Neural-network predictions for materials that may not exist (not first-principles results)

ML-r²SCAN+rVV10 gives K₄TlCl₅ (P2/c) a CB1–CB2 separation of 0.28 eV.